Machine-learning estimates for materials that may not exist (not simulated directly).

With ML-r²SCAN+rVV10 with HSE06 band edges, we obtain for Fm-3m SrF₂(111)/Pbca HfO₂(001), lattice match 2 a valence offset (film less substrate) of -2.1 eV.
Calculations on NiZn₃ (P4/nmm) with ML-r²SCAN yield a bulk modulus of 122 GPa.
Calculations on In₄SrBaSe₈ (P-1) with ML-r²SCAN+rVV10 yield a hole mass of 1.3 m_e.
With ML-r²SCAN, we obtain for the (221) ZnSi₂ surface (C2/m) a work function of 4.6 eV.
With ML-r²SCAN+rVV10 with HSE06 band edges, we obtain for Teᵢ in Ga₃CdNa₃Te₇ (I4/mcm) (under the most favorable growth conditions for the defect) (remark: further charges may be stable) a formation energy with Fermi level in mid gap of 1.2 eV.
With ML-r²SCAN+rVV10 with HSE06 band edges, we obtain for Pm-3m KMgF₃(100)/Fm-3m SrO(100) a valence offset (film less substrate) of -3.7 eV.
With ML-r²SCAN, we obtain for KZn₂BO₃Br₂ (R32) a hole mass of 2.4 m_e.
With ML-r²SCAN, we obtain for a-Sc₄₁As₂₃Se₃₆ (remark: a learned potential made the glass) a static dielectric constant of 19.
Calculations on the (101) surface of BaCa2Mn6Sn3Se12 (P21/m) with an ML model of the study of adsorption in HSE06+D4 (starting from r²SCAN's structures) yield an adsorption energy of S by HSE06+D4 of -0.2 eV.
With ML-PBEsol, we obtain for the (103) RhRe₂ surface (I4/mmm) a work function of 5.1 eV.
With ML-r²SCAN+rVV10, we obtain for amorphous 52HfO₂·32.4ZrO₂·15.6Ga₂O₃ (remark: a learned potential made the glass) a Young's modulus of 136 GPa.
Calculations on bilayer HfTeSe with ML-r²SCAN+rVV10 (remark: this method failed a lab check) yield a work of separation of 0.29 J/m².